Surrogate-model predictions

Q: What does ML-r²SCAN+rVV10 give for I4/mmm TaNi2(112) on P4/mmm CoPt(100)?
A: The interfacial work of separation is 5 J m-2.

Task: estimate the ML-r²SCAN+rVV10 result for Fm-3m Th(110) on Fm-3m Ir(100).
Answer: interfacial work of separation 5 J m-2

Task: estimate the ML-r²SCAN+rVV10 result for Pm-3m MgPd(110) on I-42d CuInTe2(103) (remark: this method failed a lab check: work of separation).
Answer: interfacial work of separation 1.4 J m-2

Task: estimate the ML-r²SCAN+rVV10 result for a film of ScRh₃(111) on aluminum(110).
Answer: interfacial work of separation 3.8 J m-2

Task: estimate the ML-r²SCAN+rVV10 result for R3m MoS2(0001) on Fm-3m CaF2(111).
Answer: interfacial work of separation 0.3 J m-2

Q: What does ML-r²SCAN+rVV10 give for P4/mmm NbRu(111) on I4/mmm MoSi2(001)?
A: The interfacial work of separation is 4.7 J m-2.

Task: estimate the ML-r²SCAN+rVV10 result for a film of Sr₂Nb₅O₉(001) on beryllium telluride (110) (remark: this method failed a lab check: work of separation).
Answer: interfacial work of separation 0.8 J m-2

Task: estimate the ML-r²SCAN+rVV10 result for P-3m1 Co2AlSi2(01-11) on Cmcm AgCuS(010) (remark: this method failed a lab check: work of separation).
Answer: interfacial work of separation 1.8 J m-2